# Approximate values from a learned model for real and hypothetical materials (not first-principles results)

an ML model of a dielectric-dependent hybrid + spin-orbit coupling gives β-Al0.75In0.5Ga0.75O3/β-Al1.5Ga0.5O3 on β-Al0.25Ga1.75O3(−201) (remark: this method failed a lab check) a conduction band step from β-Al₀.₇₅In₀.₅Ga₀.₇₅O₃ to β-Al₁.₅Ga₀.₅O₃ of 1.08 eV.
ML-HSE predicts that a-As₀.₃₃Ge₀.₃Te₀.₂₉Se₀.₀₈ (remark: a learned potential made the glass) has a predicted band gap Eg excluding band-tail states of 1.43 eV.
an ML model of a dielectric-dependent hybrid + spin-orbit coupling gives the YLuO₃/Sr₀.₅Pb₀.₅HfO₃ heterojunction grown on Ba₀.₅Sr₀.₅ZrO₃(001) (remark: this method failed a lab check) a conduction band step from YLuO₃ to Sr₀.₅Pb₀.₅HfO₃ of -1.69 eV.
ML-r²SCAN+rVV10 gives a (211)-oriented surface of HPtBi [Pnma, orthorhombic] a surface energy of 0.58 J/m2.
ML-r²SCAN+D3 predicts that a-Te₀.₇₃Ge₀.₁₄Ga₀.₁₃ (remark: a learned potential made the glass) has a formation energy per atom of -0.04 eV atom⁻¹.
ML-HSE predicts that K₃Yb₂Cr₃S₁₀ [C2/m, monoclinic] has a predicted E_gap of 0.06 eV.
ML-r²SCAN+rVV10 with HSE06 band edges predicts that a CsAgO(101)/Ag₂SO₄(001) stack has a valence band step from Ag₂SO₄ to CsAgO of 1.11 eV.
ML-r²SCAN+rVV10 gives Y₆GaS₅ [C2/m, monoclinic] a predicted E_gap of 0.00 eV.